ML-r²SCAN gives a neutral Ti vacancy defect (Vac_Ti) in Ti5P4 (space group Pnma) (Ti-rich limit) a defect formation energy of 2.18 eV.